Estimates for ideal, clean interfaces

the P6<sub>3</sub>/mmc magnesium(0001)/Pa-3 MgSe<sub>2</sub>(100) interface was studied in ML-estimated r2SCAN+rVV10 (remark: this method failed a lab check: work of separation), where its work per unit area to separate the interface into two free surfaces equals 2.4 J m⁻².

Pm-3m VIr3(111) on P-31m Ta2N(0001) was studied in ML-estimated r2SCAN+rVV10, where its work per unit area to separate the interface into two free surfaces equals 6.2 J m⁻².

the Pnma Ru<sub>2</sub>Si(001)/Im-3m tungsten(110) interface was studied in ML-estimated r2SCAN+rVV10, where its work per unit area to separate the interface into two free surfaces equals 5.1 J m⁻².

Within ML-estimated r2SCAN+rVV10, the Im-3m niobium(111)/F-43m cadmium telluride (111)B interface (remark: this method failed a lab check: work of separation) is found to have a work per unit area to separate the interface into two free surfaces of 2.4 J m⁻².

the I4/mcm copper dialuminide (211)/P6<sub>3</sub>/mmc zinc(0001) interface was studied in ML-estimated r2SCAN+rVV10, where its work per unit area to separate the interface into two free surfaces equals 1.7 J m⁻².

P63/mmc AuSn(10-11) on I4/mmm TaNi2(001) was studied in ML-estimated r2SCAN+rVV10, where its work per unit area to separate the interface into two free surfaces equals 3.4 J m⁻².

Within ML-estimated r2SCAN+rVV10, the Fm-3m gold(100)/Fm-3m silver(111) interface is found to have a work per unit area to separate the interface into two free surfaces of 2.4 J m⁻².

Fm-3m ErAs(100) on Cmcm ZrSi2(010) was studied in ML-estimated r2SCAN+rVV10, where its work per unit area to separate the interface into two free surfaces equals 2.1 J m⁻².

the I4/mmm Cs<sub>2</sub>HgO<sub>2</sub>(110)/Cmc2<sub>1</sub> Ca<sub>3</sub>Ti<sub>2</sub>O<sub>7</sub>(100) interface was studied in ML-estimated r2SCAN+rVV10, where its work per unit area to separate the interface into two free surfaces equals 0.6 J m⁻².

C2/m TiO(20-1) on I4/mmm Y2BiO2(101) was studied in ML-estimated r2SCAN+rVV10, where its work per unit area to separate the interface into two free surfaces equals 1.4 J m⁻².

Within ML-estimated r2SCAN+rVV10, the Fd-3m MgCu<sub>2</sub>(100)/Pnma scandium aluminate (100) interface (remark: this method failed a lab check: work of separation) is found to have a work per unit area to separate the interface into two free surfaces of 1.6 J m⁻².

the P6<sub>3</sub>/mmc Ti<sub>2</sub>GaN(10-10)/F-43m indium arsenide (110) interface was studied in ML-estimated r2SCAN+rVV10 (remark: this method failed a lab check: work of separation), where its work per unit area to separate the interface into two free surfaces equals 1 J m⁻².